Approximate values from a learned model for possibly hypothetical materials (not simulated directly)

With ML-r2SCAN meta-GGA, we obtain for Sr2LaAlO5 (I-43m) a vibrational Helmholtz energy A_vib at 298 K of 20 meV/atom. With ML-r2SCAN+rVV10, we obtain for InMn2AgTe4 (I-42m) a vibrational Helmholtz energy A_vib at 298 K of -59 meV/atom. With ML-r2SCAN meta-GGA, we obtain for Co2Ga3Hf25As6C9 (Cmcm) a vibrational Helmholtz energy A_vib at 298 K of -6 meV/atom. With ML-r2SCAN meta-GGA, we obtain for Au2Ir2Ni2Al4La5 (P3m1) a vibrational Helmholtz energy A_vib at 298 K of -45 meV/atom. Calculations on HfCuYS4 (Imma) with ML-r2SCAN meta-GGA yield a vibrational Helmholtz energy A_vib at 298 K of -13 meV/atom. Calculations on BiSbTe4 (C2/c) with ML-r2SCAN meta-GGA yield a vibrational Helmholtz energy A_vib at 298 K of -79 meV/atom. With ML-r2SCAN+rVV10, we obtain for AuPb4Cd2AlS11 (Cm) a vibrational Helmholtz energy A_vib at 298 K of -34 meV/atom. With ML-r2SCAN+U, we obtain for Cr7Ho8TeO32 (I222) a vibrational Helmholtz energy A_vib at 298 K of 41 meV/atom.